# Learned estimates of DFT results for known or invented materials

monoclinic SAs3 in C2/m (for T = 300 K) was studied in ML-r2SCAN, where its k_L (no isotope scattering) equals 5.7 W m-1 K-1.
Within ML-r2SCAN, monoclinic Cu2HgSiPdS3 in Cm is found to have a κ_L (avg., isotopically pure, 300 K, r2SCAN-BTE) of 0.92 W m-1 K-1.
Within ML-r2SCAN, CdIn3Cu3GeSe9 in C2 (at 300 K) is found to have a k_L (no isotope scattering) of 3.3 W m-1 K-1.
Cu2ZnGeSe4 in I-4 (temperature: 300) was studied in ML-r2SCAN, where its κ_L (avg., isotopically pure, 300 K, r2SCAN-BTE) equals 6.6 W m-1 K-1.
Within ML-r2SCAN, monoclinic CsNdP4O12 in P21/c (for T = 300 K) is found to have a k_L (no isotope scattering) of 1.21 W m-1 K-1.
Within ML-r2SCAN, monoclinic Na5UO6 in C2/m (for T = 300 K) is found to have a k_L (no isotope scattering) of 2.75 W m-1 K-1.
rhombohedral Ca3TiN3 in R-3 was studied in ML-r2SCAN, where its κ_L (avg., isotopically pure, 300 K, r2SCAN-BTE) equals 7.0 W m-1 K-1.
Within ML-r2SCAN, hexagonal Mg2ZnBN3 in P63/mmc is found to have a κ_L (avg., isotopically pure, 300 K, r2SCAN-BTE) of 35 W m-1 K-1.
Within ML-r²SCAN+rVV10, CuZnInS3 in Pm is found to have a κ_L (avg., isotopically pure, 300 K, r2SCAN-BTE) of 9.1 W m-1 K-1.
monoclinic Cu2Pt3O8 in C2/m (for T = 300 K) was studied in ML-r²SCAN+U, where its k_L (no isotope scattering) equals 18.4 W m-1 K-1.
rhombohedral ScCrO3 in R-3 (for T = 300 K) was studied in ML-r2SCAN, where its k_L (no isotope scattering) equals 20.7 W m-1 K-1.
orthorhombic CdAlSbS in Pna21 was studied in ML-r2SCAN, where its κ_L (avg., isotopically pure, 300 K, r2SCAN-BTE) equals 6.3 W m-1 K-1.
Within ML-r2SCAN, monoclinic H3PO4 in P21/c (for T = 300 K) is found to have a k_L (no isotope scattering) of 2.21 W m-1 K-1.
orthorhombic K3RuH7 in Fmm2 was studied in ML-r²SCAN+rVV10, where its κ_L (avg., isotopically pure, 300 K, r2SCAN-BTE) equals 2.35 W m-1 K-1.
Ba2Mg2P3 in C2/m (at 300 K) was studied in ML-r²SCAN+rVV10, where its k_L (no isotope scattering) equals 3.01 W m-1 K-1.
rhombohedral CaTiN2 in R-3m (for T = 300 K) was studied in ML-r2SCAN, where its k_L (no isotope scattering) equals 5.8 W m-1 K-1.
tetragonal BaAl2Te4 in I422 (temperature: 300) was studied in ML-r²SCAN+rVV10, where its κ_L (avg., isotopically pure, 300 K, r2SCAN-BTE) equals 1.98 W m-1 K-1.
Within ML-r²SCAN+U+rVV10, Al2VI8 in C2/c (at 300 K) is found to have a k_L (no isotope scattering) of 0.59 W m-1 K-1.
monoclinic C7H3Li2NO4 in C2/c was studied in ML-r²SCAN+rVV10, where its κ_L (avg., isotopically pure, 300 K, r2SCAN-BTE) equals 2.16 W m-1 K-1.
Within ML-r2SCAN, monoclinic Cs3Pb2(CO3)3I in C2/m is found to have a κ_L (avg., isotopically pure, 300 K, r2SCAN-BTE) of 0.54 W m-1 K-1.
Within ML-r2SCAN, orthorhombic Mg2BeZn5Te8 in Pnna (for T = 300 K) is found to have a k_L (no isotope scattering) of 7.1 W m-1 K-1.
Within ML-r²SCAN+rVV10, triclinic Cu8ZnCoTa6O24 in P1 (for T = 300 K) is found to have a k_L (no isotope scattering) of 2.72 W m-1 K-1.
hexagonal KSrBe2(BS3)2F in P63/m (for T = 300 K) was studied in ML-r2SCAN, where its k_L (no isotope scattering) equals 1.46 W m-1 K-1.
Within ML-r²SCAN+rVV10, rhombohedral ordered BaTe0.75S0.25 in R3m is found to have a κ_L (avg., isotopically pure, 300 K, r2SCAN-BTE) of 1.82 W m-1 K-1.